Crystal & Space group & Functional & Remark & Result \\
\hline
amorphous SiO2/HfO2 with an oxide layer of 75% Ba and 25% Sm & - & ML-r2SCAN meta-GGA & a learned potential made the glass; this method failed a lab check; the HfO2 is largely crystalline & change in threshold voltage -1.19 V \\
O2 Se1 Y3 & Immm, No. 71 & ML-r2SCAN meta-GGA & - & electron-phonon resistivity at 300 K 51 μΩ·cm \\
a-Hf-Na-O-N (cation ratio Hf:Na = 71:29, N/(N+O) = 0.16) & - & ML-r2SCAN+rVV10 & a learned potential made the glass & energy of formation ΔE_f -3.1 eV per atom \\
V₂Ga₅/aluminum nitride (0001) metal-semiconductor junction & - & ML-r2SCAN meta-GGA & - & interfacial energy per unit area (γ_int) 2.0 J/m² \\
tantalum nitride (101̄0) (P6̄m2)/selenium (101̄0) & - & ML-r2SCAN+rVV10 with HSE06 band edges & this method failed a lab check & Schottky barrier height for electrons 1.1 eV \\
Bi2 I1 K2 Rb3 & P1̄, No. 2 & ML-r2SCAN+rVV10 & - & electron effective mass m* 0.22 m_0 \\
zinc (0001)/Ca-ended calcium titanate (010) interface & - & ML-r2SCAN+rVV10 with HSE06 band edges & - & Schottky barrier height for electrons 0.9 eV \\
zirconium silicon selenide/monolayer hafnium diselenide junction & - & ML-r2SCAN+rVV10 with HSE06 band edges & this method failed a lab check & Schottky barrier height for electrons 0.3 eV \\